Machine-learning estimates, not calculations

With ML-HSE06, we obtain for Cu on Ga's site next to Mg on Ga's site in wurtzite GaN (remark: shallow levels aren't counted) a -1/-2 level below the conduction band minimum of 2.08 eV.